Estimated by a model fitted to DFT

{"compound": "wurtzite AlN", "space_group": "P6_3mc, No. 186", "system": "complex of a nitrogen-site vacancy and iron on the aluminum site", "method": "ML-DFT-HSE06", "binding energy (positive if they attract) (Fe_Al(-1) + v_N(-1) → Fe_Al–v_N(-2)) [eV]": 1.5}
{"compound": "m-ZrO2", "system": "complex of tungsten on the zirconium site and chlorine on the oxygen site", "method": "estimated DFT-HSE06", "binding energy (positive if they attract) (Cl_O(+3) + W_Zr(+2) → Cl_O–W_Zr(+5)) [eV]": -0.9}
{"compound": "MgO", "space_group": "Fm-3m, No. 225", "system": "complex of chromium in an interstitial position and scandium on the magnesium site", "method": "surrogate DFT-HSE06", "binding energy (positive if they attract) (Sc_Mg(+1) + Cr_i(0) → Sc_Mg–Cr_i(+1)) [eV]": 0.42}
{"compound": "wurtzite ZnO", "space_group": "P6_3mc, No. 186", "system": "complex of yttrium on the zinc site and phosphorus on the oxygen site", "method": "surrogate DFT-HSE06", "binding energy (positive if they attract) (P_O(-1) + Y_Zn(+1) → P_O–Y_Zn(0)) [eV]": 0.49}
{"compound": "rutile GeO2", "space_group": "P4_2/mnm, No. 136", "system": "complex of antimony on the germanium site and indium on the germanium site", "method": "ML-DFT-HSE06", "binding energy (positive if they attract) (In_Ge(-1) + Sb_Ge(+1) → In_Ge–Sb_Ge(0)) [eV]": 0.41}
{"compound": "C", "space_group": "Fd-3m", "system": "interstitial Fe next to interstitial H", "method": "ML-DFT-HSE06", "binding energy (positive if they attract) (between neutral defects) [eV]": 2.69}
{"compound": "monoclinic HfO2", "space_group": "P2_1/c, No. 14", "system": "complex of phosphorus on the oxygen site and lutetium on the hafnium site", "method": "estimated DFT-HSE06", "binding energy (positive if they attract) (Lu_Hf(-1) + P_O(+2) → Lu_Hf–P_O(+1)) [eV]": 0.79}
{"compound": "alpha-quartz SiO2", "space_group": "P3221", "system": "N on O's site next to Na on Si's site", "method": "surrogate DFT-HSE06", "binding energy (positive if they attract) (between neutral defects) [eV]": 3.61}
{"compound": "β-Ga2O3", "space_group": "C2/m, No. 12", "system": "complex of lithium in an interstitial position and copper on the gallium site", "method": "estimated DFT-HSE06", "binding energy (positive if they attract) (Fermi level at the host's own trapped hole's level) [eV]": 0.04}
{"compound": "α-Al2O3", "space_group": "R-3c, No. 167", "system": "complex of lithium on the aluminum site and germanium on the aluminum site", "method": "ML-predicted DFT-HSE06", "binding energy (positive if they attract) (Fermi level at mid-gap) [eV]": 1.18}
{"compound": "c-Si", "system": "complex of copper in an interstitial position and a substitutional arsenic atom", "method": "ML-DFT-HSE06", "binding energy (positive if they attract) (As_Si(+1) + Cu_i(0) → As_Si–Cu_i(+1)) [eV]": 0.04}
{"compound": "HfZrO4", "space_group": "Pc", "system": "Be on Zr's site next to a vacancy of Hf, an ordered alloy", "method": "surrogate DFT-HSE06", "binding energy (positive if they attract) (Be_Zr(-2) + v_Hf(-4) → Be_Zr–v_Hf(-6)) [eV]": -0.61}
{"compound": "wurtzite GaN", "space_group": "P6_3mc, No. 186", "system": "complex of oxygen in an interstitial position and a nitrogen-site vacancy", "method": "ML-predicted DFT-HSE06", "binding energy (positive if they attract) (v_N(+2) + O_i(0) → v_N–O_i(+2)) [eV]": 1.69}
{"compound": "A-La2O3", "system": "complex of a native oxygen interstitial and carbon on the oxygen site", "method": "estimated DFT-HSE06", "binding energy (positive if they attract) (C_O(+2) + O_i(-2) → C_O–O_i(0)) [eV]": 2.3}
{"compound": "ZrSiO4", "space_group": "I41/amd", "system": "Mn on Si's site next to Y on Zr's site", "method": "ML-DFT-HSE06", "binding energy (positive if they attract) (Mn_Si(0) + Y_Zr(-1) → Mn_Si–Y_Zr(-1)) [eV]": 0.14}
{"compound": "ZnGaInO4", "space_group": "P2/m, No. 10", "system": "complex of beryllium in an interstitial position and aluminum on the indium site, ordered alloy", "method": "ML-predicted DFT-HSE06", "binding energy (positive if they attract) (Al_In(0) + Be_i(+2) → Al_In–Be_i(+2)) [eV]": 0.32}